Predictions of a model fitted to DFT for possibly hypothetical materials:

When (Ga₀.₆₆La₀.₃₄)₂O₃ glass is calculated with ML-r2SCAN with HSE06's shift (remark: a learned potential made the glass; this method failed a lab check), the estimated Tauc band gap is 4.38 eV. We ran ML-r2SCAN with HSE06's shift on amorphous In56Se25Te19 (remark: a learned potential made the glass; this method failed a lab check) and found that its estimated Tauc band gap is 0.45 eV. When La₂₀.₇Ti₁₉.₉O₃₆.₂N₂₃.₁ glass is calculated with ML-r2SCAN with HSE06's shift (remark: a learned potential made the glass; this method failed a lab check), the estimated Tauc band gap is 3.28 eV. When Si-Mg-Ti-O glass (cation ratio Si:Mg:Ti = 57:32:11) is calculated with ML-r2SCAN with HSE06's shift (remark: a learned potential made the glass; this method failed a lab check), the estimated Tauc band gap is 4.52 eV. When amorphous Ta57Hf26Co17 oxide is calculated with ML-r2SCAN with HSE06's shift (remark: a learned potential made the glass; this method failed a lab check), the estimated Tauc band gap is 4.61 eV. We ran ML-r2SCAN with HSE06's shift on Zr-Hf-Y-Ti-O glass (cation ratio Zr:Hf:Y:Ti = 37:29:24:10) (remark: a learned potential made the glass; this method failed a lab check) and found that its estimated Tauc band gap is 4.57 eV. We ran ML-r2SCAN with HSE06's shift on Al-Ba-O glass (cation ratio Al:Ba = 51:49) (remark: a learned potential made the glass; this method failed a lab check) and found that its estimated Tauc band gap is 4.86 eV. When antimony-selenium-sulfur glass (19 at.% Sb, 52 at.% Se and 29 at.% S) is calculated with ML-r2SCAN with HSE06's shift (remark: a learned potential made the glass; this method failed a lab check), the estimated Tauc band gap is 1.41 eV. We ran ML-r2SCAN with HSE06's shift on Al-Ti-Zr-O glass (cation ratio Al:Ti:Zr = 41:35:24) (remark: a learned potential made the glass; this method failed a lab check) and found that its estimated Tauc band gap is 4.31 eV. When amorphous Sb18Ta18S47Se17 is calculated with ML-r2SCAN with HSE06's shift (remark: a learned potential made the glass; this method failed a lab check), the estimated Tauc band gap is 1.66 eV. When Si₃₁.₆Ba₁₀O₂₉.₂N₂₉.₂ glass is calculated with ML-r2SCAN with HSE06's shift (remark: a learned potential made the glass; this method failed a lab check), the estimated Tauc band gap is 4.64 eV. We ran ML-r2SCAN with HSE06's shift on Ta/Al-doped HfO₂ glass (13 cation % Ta and 5 cation % Al) (remark: a learned potential made the glass; this method failed a lab check) and found that its estimated Tauc band gap is 5.09 eV.